Rough figures, taken from calculations and perturbed at random

* Hf0.5Zr0.5O2 in hafnia's polar orthorhombic form, with Hf and Zr in alternate (001) planes, Al_Zr-Sr_Hf complex: approximate HSE06 binding energy (positive if they attract) (Fermi level at the conduction band's bottom) 0.25 eV
* o-HfO2 in Pca21, nearest-neighbor pair of substitutional Zr on the Hf sublattice and a F_O substitution: approximate HSE06 transition level below conduction band (+1/0) 1.06 eV
* 4H-SiC, H_int^+1: approximate HSE06 migration barrier (within the (0 0 1) plane) 0.31 eV
* α-Al2O3, Y substituting for Al next to Y on the Al sublattice: approximate HSE06 0/-1 level below the conduction band minimum -0.08 eV